Machine-learning estimates, not calculations

polar orthorhombic HfO2, P on Hf's site next to Se on O's site
functional: estimated HSE06
binding energy (positive if they attract) (P_Hf(+1) + Se_O(0) → P_Hf–Se_O(+1)): 1.59 eV

α-Al2O3, interstitial Co next to interstitial H
functional: ML-estimated HSE06
neutral complex dissociation energy: 3.15 eV